Neural-network predictions for materials that may not exist (not first-principles results).

- Sn$_3$Y$_{10}$Sb$_3$ (P$\bar{6}$2m, No. 189): ML-r²SCAN Pugh's ductility index (B/G) 1.50
- ScMgCu$_3$Se$_4$ (P$\bar{4}$3m, No. 215): ML-r²SCAN effective d$_{33}$ along the optimum direction 2.0 pC/N
- Mo$_3$W$_4$Y (Pmmm, No. 47): ML-r²SCAN imaginary dielectric function ε$_2$ (interband only) at 1 eV 45.5
- PtNd$_2$CaO$_6$ (P2$_1$/c, No. 14): ML-r²SCAN+SOC valence-band spin-splitting coefficient α 0.0000 eV Å
- In$_4$Au$_2$Pr$_3$ (C2/m, No. 12): ML-r²SCAN elastic stiffness constant C$_{33}$ 113 GPa
- PdMgBi$_2$O$_6$ (P2$_1$/c, No. 14): ML-HSE predicted E$_g$^dir 2.18 eV
- B6As (Cmcm): ML-r²SCAN V/N 9.50 Å3/atom
- Ca$_2$LaGe$_6$Au$_3$ (R$\bar{3}$m, No. 166): ML-r²SCAN R at λ = 550 nm 52.4 %